Estimated by a model fitted to DFT

bixbyite In2O3, C–F defect pair (C(i)–F(i)) by ML-predicted HSE06 → binding energy (positive if they attract) (C_i(+3) + F_i(-1) → C_i–F_i(+2)) 1.41 eV
monoclinic HfO2 (P21/c), Se–H defect pair (Se(O)–H(i)) by ML-HSE06 → binding energy (positive if they attract) (between neutral defects) 0.43 eV
diamond cubic Si, Pt–Cr defect pair (Pt(Si)–Cr(i)) by ML-HSE06 → binding energy (positive if they attract) (Pt_Si(0) + Cr_i(+1) → Pt_Si–Cr_i(+1)) 0.85 eV
monoclinic Ga2O3, Li–O defect pair (Li(Ga)–O(i)) by surrogate HSE06 → binding energy (positive if they attract) (Li_Ga(0) + O_i(+1) → Li_Ga–O_i(+1)) 1.89 eV
wurtzite AlN (P63mc), Be–C defect pair (Be(Al)–C(i)) by ML-predicted HSE06 → binding energy (positive if they attract) (Be_Al(-1) + C_i(-1) → Be_Al–C_i(-2)) 0.16 eV
quartz-type GeO2, Mg–Ti defect pair (MgGe–TiGe) by ML-estimated HSE06 → binding energy (positive if they attract) (Mg_Ge(-1) + Ti_Ge(0) → Mg_Ge–Ti_Ge(-1)) 0.49 eV